# Output of a DFT surrogate for materials that may not exist (not simulated directly)

BeSiAsP [Cc], S_P center / ML-HSE06 hybrid DFT (remark: further charges may be stable) / (1+/0) level relative to the valence band maximum 1.60 eV
a-Fe₄₉Ta₁₉Y₃₂ / ML-r2SCAN meta-GGA (remark: a learned potential made the glass; the modulus is about 15% above a fully relaxed glass's) / E 67 GPa
melt-quenched amorphous Zr₀.₅Ba₀.₂₅Al₀.₂₅OxNy (N/(N+O) = 0.42) / ML-r²SCAN+rVV10 (remark: a learned potential made the glass) / material density 4.94 g/cm^3
PtCs₂Cl₄ [P4/mmm], Cl hopping between interstitial positions, ion charge: -1, path: the easiest / ML-HSE06 on a learned potential's paths / E_mig 0.72 eV
amorphous Zr50Si28Mg22 oxynitride with 38% N / ML-r²SCAN+rVV10 (remark: a learned potential made the glass) / material density 4.39 g/cm^3
GeN₃Br [P2₁/m] / ML-r²SCANh (remark: without LO-TO splitting) / ω_max(Γ) 2117 cm^-1
melt-quenched amorphous La₀.₈₆Hf₀.₁₄O₁.₅₇ / ML-r²SCAN+rVV10 (remark: a learned potential made the glass) / E 84 GPa
In₀.₅Ga₀.₅As₀.₇₅Sb₀.₂₅–GaAs₀.₁₂₅Sb₀.₈₇₅ heterointerface on InP(001) / ML-HSE06 + spin-orbit coupling (remark: this method failed a lab check) / valence band offset of the first layer with respect to the second layer -0.42 eV
WBe₁₅S₁₆ (110) [I-43m] / ML-r2SCAN meta-GGA / ionization potential 5.05 eV
Pd3Sn on CdZnTe2(001) / ML-r2SCAN meta-GGA / energy per unit interface area 0.72 J m-2
PdIr₅In₂Y₅Ca (211) [F-43m] / ML-r2SCAN meta-GGA / E_vac − EF 3.24 eV
MgCaBaP₂ [Cmc2₁] / ML-HSE06 hybrid DFT / electronic part of the relative permittivity (εel) 7.26